Approximate values: calculated results with some random noise added.

Approximate HSE06 puts the energy of the highest-lying transition state in which the impurity atom moves for gallium-vacancy-assisted migration of gallium-site scandium in gallium nitride (GaN) (3- charge state) at 1.4 eV.
Approximate HSE06 (0/+) CTL above the VBM for N on Se's site next to Re on W's site in 2H-WSe2 (P63/mmc) (remark: at or just beyond a band edge in HSE06): about 0.4 eV.
Here the segregation energy E$_{seg}$ from the In$_{0.5}$Ga$_{0.5}$As interior for Ga- or In-site Cd at the In$_{0.5}$Ga$_{0.5}$As-on-InP(001) interface (0.72×10¹⁴ per cm²) is given by approximate r2SCAN as 0.1 eV.
We consider Sb substituting for Si in plane 2 (site 1, 4 Si neighbors) at the a-Co$_{0.50}$Si$_{0.50}$/Si interface, sample 4, for which the approximate r2SCAN (VASP, relaxed, force limit: 0.01) shift in the Schottky barrier for electrons is -0.3 eV.
Result for the Sn$_{0.09375}$Ge$_{0.90625}$/MgS interface, pseudomorphic on GaAs(110) (remark: this method failed a lab check: barrier for electrons), approximate HSE06 + spin-orbit coupling level, conduction band offset E$_{c}$(MgS) − E$_{c}$(Ge$_{0.90625}$Sn$_{0.09375}$): 0.41 eV.
